Estimated by a model fitted to DFT

Q: What does ML-estimated r2SCAN give for Ti atom at an interstitial site [+1] in WSe2 (bulk 2H)?
A: The diffusion barrier is 1.59 eV.

Q: What does ML-r2SCAN give for As_i, q = +3 in zinc-blende ZnTe?
A: The migration barrier is 0.91 eV.

Task: estimate the ML-predicted r2SCAN result for I migration by the interstitial mechanism in SiGe in F-43m (ordered zinc-blende, charge +1).
Answer: energy barrier for diffusion (excluding formation) 1.8 eV

Task: estimate the ML-predicted r2SCAN result for diffusing Nb interstitials, q = +5 in SnO2 (rutile).
Answer: kinetic barrier to long-range diffusion 1.14 eV

Q: What does surrogate r2SCAN give for diffusing Se interstitials in the +2 charge state in ZrO2 in P42/nmc (tetragonal)?
A: The migration enthalpy is 1.45 eV.

Q: What does ML-r2SCAN give for Re_Be + V_Be complex in the -3 charge state in BeO in P63mc (wurtzite)?
A: The activation energy for migration is 2.44 eV.

Task: estimate the ML-estimated r2SCAN result for Re substituting C and migrating via a C vacancy in TiC in Fm-3m (rock-salt).
Answer: energy barrier for diffusion (excluding formation) 4.52 eV

Q: What does surrogate r2SCAN give for Sb on interstitial sites with charge +1 in fluorite CaF2?
A: The migration barrier is 1.1 eV.

Task: estimate the surrogate r2SCAN result for vacancy-mediated Cl_C (V_C partner) in charge state +1 in diamond.
Answer: rate-limiting migration barrier 7.38 eV

Q: What does ML-r2SCAN give for the +3 state of Y interstitial in rock-salt MgO?
A: The energy barrier for diffusion (excluding formation) is 2.31 eV.

Task: estimate the estimated r2SCAN result for Sb atom at an interstitial site with charge +1 in zinc-blende AlAs.
Answer: migration energy 1.07 eV

Task: estimate the ML-r2SCAN result for interstitially diffusing Fe [+3] in ZnSe in F-43m (zinc-blende).
Answer: migration barrier 0.76 eV

Task: estimate the ML-r2SCAN result for the Sc interstitial with charge +3 in crystalline InGaZnO4, with Ga and Zn ordered in rows.
Answer: migration enthalpy 1.21 eV

Q: What does ML-estimated HSE06 give for interstitial Nb in charge state +2 in YF3 in Pnma (orthorhombic)?
A: The rate-limiting migration barrier is 1.94 eV.

Q: What does ML-HSE06 give for the +2 state of the Cu interstitial in ZnO (wurtzite)?
A: The diffusion barrier is 0.62 eV.

Q: What does estimated r2SCAN give for the +2 state of mobile interstitial He in AlN (wurtzite)?
A: The rate-limiting migration barrier is 1.86 eV.

Q: What does surrogate r2SCAN give for the +2 state of Hf_int in cuprite Cu2O?
A: The energy barrier for diffusion (excluding formation) is 0.88 eV.

Q: What does ML-r2SCAN give for Fe migration by the interstitial mechanism in HfO2 in Pca21 (polar orthorhombic, charge +3)?
A: The migration barrier is 2.84 eV.

Q: What does ML-r2SCAN give for C(Te) diffusing via V(Te), q = 0 in CdTe in F-43m (zinc-blende)?
A: The migration energy is 1.67 eV.

Q: What does ML-estimated r2SCAN give for Se_i in the +6 charge state in tetragonal SrTiO3?
A: The energy barrier for diffusion (excluding formation) is 2.78 eV.

Q: What does surrogate r2SCAN give for substitutional Sc on the C sublattice diffusing with a C vacancy in the +1 charge state in 4H-SiC?
A: The migration barrier is 5.68 eV.

Task: estimate the surrogate HSE06 result for diffusing Ta interstitials [+5] in Al2O3 in C2/m (θ-phase).
Answer: energy barrier for diffusion (excluding formation) 2.42 eV

Task: estimate the estimated r2SCAN result for migration of interstitial arsenic in Sc2O3 in Ia-3 (bixbyite, charge +5).
Answer: hopping barrier for long-range diffusion 2.45 eV

Q: What does estimated r2SCAN give for substitutional Al on the Si sublattice diffusing with a Si vacancy in fluorite-type CoSi2?
A: The migration barrier is 1.96 eV.